Formula  Theory  Remark  Result
PbSnO$_{3}$/YInO$_{3}$ interface grown on PrScO$_{3}$(001)  an ML model of a dielectric-dependent hybrid + SOC  this method failed a lab check  ΔE$_{c}$ (YInO$_{3}$ relative to PbSnO$_{3}$) 1.29 eV
β-(Al$_{0.375}$Ga$_{0.625}$)$_{2}$O$_{3}$/β-(Al$_{0.625}$Ga$_{0.375}$)$_{2}$O$_{3}$ interface grown on β-Ga$_{2}$O$_{3}$(001)  an ML model of a dielectric-dependent hybrid + SOC  this method failed a lab check  ΔE$_{c}$ (β-Al$_{1.25}$Ga$_{0.75}$O$_{3}$ relative to β-Al$_{0.75}$Ga$_{1.25}$O$_{3}$) 0.46 eV
LaYO$_{3}$/BiIn$_{0.5}$Y$_{0.5}$O$_{3}$ interface grown on LaYO$_{3}$(001)  an ML model of a dielectric-dependent hybrid + SOC  this method failed a lab check  ΔE$_{c}$ (BiIn$_{0.5}$Y$_{0.5}$O$_{3}$ relative to LaYO$_{3}$) -2.51 eV
β-(In$_{0.25}$Ga$_{0.75}$)$_{2}$O$_{3}$/β-Ga$_{2}$O$_{3}$ interface grown on β-Al$_{0.25}$In$_{0.5}$Ga$_{1.25}$O$_{3}$($\bar{2}$01)  an ML model of a dielectric-dependent hybrid + SOC  this method failed a lab check  ΔE$_{c}$ (β-Ga$_{2}$O$_{3}$ relative to β-In$_{0.5}$Ga$_{1.5}$O$_{3}$) -0.02 eV
LaGaO$_{3}$/NaSbO$_{3}$ interface grown on Na$_{0.5}$Ag$_{0.5}$Ta$_{0.5}$Nb$_{0.5}$O$_{3}$(001)  an ML model of a dielectric-dependent hybrid + SOC  this method failed a lab check  ΔE$_{c}$ (NaSbO$_{3}$ relative to LaGaO$_{3}$) -3.16 eV
PbHf$_{0.25}$Ti$_{0.75}$O$_{3}$/NaSbO$_{3}$ interface grown on LaAl$_{0.75}$Sc$_{0.25}$O$_{3}$(001)  an ML model of a dielectric-dependent hybrid + SOC  this method failed a lab check  ΔE$_{c}$ (NaSbO$_{3}$ relative to PbHf$_{0.25}$Ti$_{0.75}$O$_{3}$) -0.83 eV
BaHf$_{0.5}$Ti$_{0.5}$O$_{3}$/LaScO$_{3}$ interface grown on Ba$_{0.5}$Pb$_{0.5}$Hf$_{0.5}$Ti$_{0.5}$O$_{3}$(001)  an ML model of a dielectric-dependent hybrid + SOC  this method failed a lab check  ΔE$_{c}$ (LaScO$_{3}$ relative to BaHf$_{0.5}$Ti$_{0.5}$O$_{3}$) 1.98 eV
β-Ga$_{2}$O$_{3}$/β-(Al$_{0.75}$Ga$_{0.25}$)$_{2}$O$_{3}$ interface grown on β-Al$_{0.75}$Ga$_{1.25}$O$_{3}$(010)  an ML model of a dielectric-dependent hybrid + SOC  this method failed a lab check  ΔE$_{c}$ (β-Al$_{1.5}$Ga$_{0.5}$O$_{3}$ relative to β-Ga$_{2}$O$_{3}$) 1.55 eV
β-(In$_{0.25}$Ga$_{0.75}$)$_{2}$O$_{3}$/β-(Al$_{0.125}$Ga$_{0.875}$)$_{2}$O$_{3}$ interface grown on β-Ga$_{2}$O$_{3}$($\bar{2}$01)  an ML model of a dielectric-dependent hybrid + SOC  this method failed a lab check  ΔE$_{c}$ (β-Al$_{0.25}$Ga$_{1.75}$O$_{3}$ relative to β-In$_{0.5}$Ga$_{1.5}$O$_{3}$) 0.35 eV
β-Al0.25In0.25Ga1.5O3/β-Al0.5Ga1.5O3 on β-Al1.25Ga0.75O3(001)  an ML model of a dielectric-dependent hybrid + SOC  this method failed a lab check  ΔE$_{c}$ (β-Al$_{0.5}$Ga$_{1.5}$O$_{3}$ relative to β-Al$_{0.25}$In$_{0.25}$Ga$_{1.5}$O$_{3}$) 0.49 eV
Sr$_{0.5}$Pb$_{0.5}$Ti$_{0.75}$Ge$_{0.25}$O$_{3}$/AgTaO$_{3}$ interface grown on KTaO$_{3}$(001)  an ML model of a dielectric-dependent hybrid + SOC  this method failed a lab check  ΔE$_{c}$ (AgTaO$_{3}$ relative to Sr$_{0.5}$Pb$_{0.5}$Ti$_{0.75}$Ge$_{0.25}$O$_{3}$) 0.14 eV
BiGaO$_{3}$/NaTa$_{0.5}$Sb$_{0.5}$O$_{3}$ interface grown on SrZrO$_{3}$(001)  an ML model of a dielectric-dependent hybrid + SOC  this method failed a lab check  ΔE$_{c}$ (NaTa$_{0.5}$Sb$_{0.5}$O$_{3}$ relative to BiGaO$_{3}$) 0.45 eV
LaGaO$_{3}$/NaSbO$_{3}$ interface grown on La$_{0.5}$Bi$_{0.5}$GaO$_{3}$(001)  an ML model of a dielectric-dependent hybrid + SOC  this method failed a lab check  ΔE$_{c}$ (NaSbO$_{3}$ relative to LaGaO$_{3}$) -3.07 eV
CaSnO$_{3}$/NaSbO$_{3}$ interface grown on BiScO$_{3}$(001)  an ML model of a dielectric-dependent hybrid + SOC  this method failed a lab check  ΔE$_{c}$ (NaSbO$_{3}$ relative to CaSnO$_{3}$) -1.79 eV
SrZr$_{0.5}$Ti$_{0.5}$O$_{3}$/KNbO$_{3}$ interface grown on SrTiO$_{3}$(001)  an ML model of a dielectric-dependent hybrid + SOC  this method failed a lab check  ΔE$_{c}$ (KNbO$_{3}$ relative to SrZr$_{0.5}$Ti$_{0.5}$O$_{3}$) -1.55 eV
PbTiO$_{3}$/Ba$_{0.5}$Pb$_{0.5}$TiO$_{3}$ interface grown on KTaO$_{3}$(001)  an ML model of a dielectric-dependent hybrid + SOC  this method failed a lab check  ΔE$_{c}$ (Ba$_{0.5}$Pb$_{0.5}$TiO$_{3}$ relative to PbTiO$_{3}$) -0.05 eV